Formula, Symmetry, Functional, Static k value
Ba2BiSbO6, C2/m, ML-HSE06 hybrid DFT, 32
Li3Zn2Si2RhS9, P-1, ML-r2SCAN meta-GGA, 9